Predictions of a model fitted to DFT for materials that may not exist

ML-r²SCAN+rVV10 with HSE06 band edges run on monolayer α-In2Se3 (tetrahedral In down) on Pb(111) (remark: this method failed a lab check) finished: electron barrier = 0.1 eV
ML-r²SCAN+rVV10 with HSE06 band edges run on phosphorene monolayer supported on Cr(110) (remark: this method failed a lab check) finished: electron barrier = 0.6 eV
ML-r²SCAN+rVV10 with HSE06 band edges run on antimonene monolayer supported on AuAl2(111) (remark: this method failed a lab check) finished: electron barrier = 0.7 eV
ML-r²SCAN+rVV10 with HSE06 band edges run on HfS2 monolayer supported on ZrSiSe (remark: this method failed a lab check) finished: electron barrier = 0.3 eV
ML-r²SCAN+rVV10 with HSE06 band edges run on SnO monolayer supported on Rh(111) (remark: this method failed a lab check) finished: electron barrier = 1.8 eV
ML-r²SCAN+rVV10 with HSE06 band edges run on monolayer MoSe2 on ZrTe2 (remark: this method failed a lab check) finished: electron barrier = 1.2 eV
ML-r²SCAN+rVV10 with HSE06 band edges run on MoTe2 monolayer supported on Pt(100) (remark: this method failed a lab check) finished: electron barrier = 0.8 eV
ML-r²SCAN+rVV10 with HSE06 band edges run on WSi2N4 monolayer supported on Pb(100) (remark: this method failed a lab check) finished: electron barrier = 0.8 eV
ML-r²SCAN+rVV10 with HSE06 band edges run on BiOI monolayer supported on NbN(100) (remark: this method failed a lab check) finished: electron barrier = -0.8 eV
ML-r²SCAN+rVV10 with HSE06 band edges run on WSi2N4 monolayer supported on TaN(100) (remark: this method failed a lab check) finished: electron barrier = 0.1 eV
ML-r²SCAN+rVV10 with HSE06 band edges run on BiOI monolayer supported on Sn(101) (remark: this method failed a lab check) finished: electron barrier = -0.4 eV
ML-r²SCAN+rVV10 with HSE06 band edges run on monolayer WSe2 on Sc(10-10) (remark: this method failed a lab check) finished: electron barrier = 0.8 eV